Estimates for ideal, clean interfaces

At the ML-estimated r2SCAN+rVV10 level, a film of Al(001) on RuO2(110) (remark: this method has passed no lab check, and failed one on pairs that react) shows a work of interfacial separation per unit area of 3.8 J/m^2. At the ML-estimated r2SCAN+rVV10 level, the trigonal Ag2F(01-11)/cubic SrS(100) interface (remark: this method failed a lab check: work of separation) shows an interface separation energy of 1 J/m^2. According to ML-estimated r2SCAN+rVV10, I4/m Nb21S8(110) on Fm-3m Au(110) has an interface separation energy of 4 J/m^2. According to ML-estimated r2SCAN+rVV10, the cubic NaCl(110)/tetragonal WO3(001) interface has an interface separation energy of 0.3 J/m^2.